Machine-learning estimates, not calculations

- SrGa4(101) [I4/mmm]/CuS(0001) [P63/mmc] interface: ML-estimated r²SCAN+rVV10 work of separation 1.5 J/m²
- YB2(11-20) [P6/mmm]/CoGe2(201) [Cmce] interface: ML-estimated r²SCAN+rVV10 work of separation 2.8 J/m²
- P-3m1 TiS2(0001) on Fd-3m MgAl2O4(100): ML-estimated r²SCAN+rVV10 work of separation 0.2 J/m²
- CrB4(101) [Pnnm]/Sc2C(0001) [P-3m1] interface: ML-estimated r²SCAN+rVV10 work of separation 4 J/m²
- interface between Os(0001) and LiYF4(112): ML-estimated r²SCAN+rVV10 (remark: this method failed a lab check: a work of adhesion's change between two substrates) work of separation 0.7 J/m²
- NbIr(101) [P4/mmm]/HfB2(0001) [P6/mmm] interface: ML-estimated r²SCAN+rVV10 work of separation 5.4 J/m²
- interface between Ni(111) and Na2O(111): ML-estimated r²SCAN+rVV10 (remark: this method failed a lab check: a work of adhesion's change between two substrates) work of separation 0.6 J/m²
- TiB2(0001) [P6/mmm]/MgSiAs2(100) [I-42d] interface: ML-estimated r²SCAN+rVV10 (remark: this method failed a lab check: work of separation) work of separation 3.7 J/m²
- TiO2(112) [I41/amd]/Ga2AsP(001) [P-4m2] [zincblende (100)] interface: ML-estimated r²SCAN+rVV10 work of separation 0.9 J/m²
- HfO2(110) [Fm-3m]/ZnSiN2(010) [Pna21] interface: ML-estimated r²SCAN+rVV10 work of separation 2.2 J/m²
- Ir3Si(101) [I4/mcm]/HfW2(111) [Fd-3m] interface: ML-estimated r²SCAN+rVV10 work of separation 6.6 J/m²
- V6C5(0001) [P3112]/InSe(0001) [R3m] interface: ML-estimated r²SCAN+rVV10 (remark: this method failed a lab check: work of separation) work of separation 1.1 J/m²
- Ir2Si(001) [Pnma]/YSi2(11-20) [P6/mmm] interface: ML-estimated r²SCAN+rVV10 work of separation 3.4 J/m²
- interface between CoAl(110) and CaSnO3(001): ML-estimated r²SCAN+rVV10 (remark: this method failed a lab check: a work of adhesion's change between two substrates) work of separation 2.4 J/m²
- TaS3(10-1) [P21/m]/NiGe(101) [Pnma] interface: ML-estimated r²SCAN+rVV10 work of separation 0.8 J/m²
- P63/mmc Ti2AlN(0001) on P6222 TaGe2(0001): ML-estimated r²SCAN+rVV10 work of separation 5.5 J/m²